These calculated values have been blurred a little, so none is exact

When Ta on Hf's site next to interstitial N in monoclinic HfO2 (P21/c) is calculated with approximate HSE (remark: Ta_Hf–N_i can rearrange into a lower defect), the transition level below conduction band (+4/+3) is 4.77 eV.

We ran approximate HSE on Al on Sn's site next to Ta on Sn's site in rutile SnO2 (P42/mnm) and found that its transition level above valence band (+1/0) is 0.53 eV.

We ran approximate HSE on the vacancy–Sc complex (V_O–Sc_Hf) in HfZrO4 (Pc) (an ordered alloy) and found that its binding energy (positive if they attract) (Fermi level at mid-gap) is 0.76 eV.

When F on N's site next to O on N's site in wurtzite GaN (P63mc) is calculated with approximate HSE, the binding energy (positive if they attract) (F_N(0) + O_N(+1) → F_N–O_N(+1)) is 0.63 eV.

We ran approximate HSE on the vacancy–B complex (V_Al–B_Al) in wurtzite AlN (P6_3mc) (remark: B_Al–v_Al can rearrange into a lower defect) and found that its transition level above valence band (+1/0) is 1.1 eV.

We ran approximate HSE on V_Ti-mediated Sc_Ti diffusion in TiO2 (P4_2/mnm) (rutile, 5- charge state) (remark: The guest and the vacancy have formal charges of one sign, so they may repel, and be kept together only by the definition) and found that its migration barrier (in all three dimensions) is 2.1 eV.

When Ga on Zn's site next to Zn on Ga's site in InGaZnO4 (P2/m) (an ordered alloy) is calculated with approximate HSE, the binding energy (positive if they attract) (Ga_Zn(+1) + Zn_Ga(0) → Ga_Zn–Zn_Ga(+1)) is -0.11 eV.

We ran approximate HSE on the Sb–F complex (Sb_Ge–F_O) in argutite (GeO2) and found that its binding energy (positive if they attract) (Fermi level at mid-gap) is -0.59 eV.

We ran approximate HSE on Ru migration by the interstitial mechanism in WS2 (P63/mmc) (bulk 2H, charge 0, unpaired electrons: 2) and found that its migration barrier (within the (0 0 1) plane) is 0.75 eV.

We ran approximate HSE on the F–Al complex (F_O–Al_Si) in α-quartz SiO2 (P3_221) and found that its binding energy (positive if they attract) (Al_Si(-1) + F_O(+1) → Al_Si–F_O(0)) is 1.6 eV.

We ran approximate HSE on the Zn–C complex (Zn_Al–C_O) in α-Al2O3 (R-3c) (remark: C_O–Zn_Al(-3) has rearranged away from the named sites) and found that its binding energy (positive if they attract) (Fermi level at the conduction band's bottom) is -0.15 eV.

When the Fe–B complex (Fe_i–B_Si) in diamond cubic Si is calculated with approximate HSE, the binding energy (positive if they attract) (B_Si(-1) + Fe_i(+1) → B_Si–Fe_i(0)) is 0.12 eV.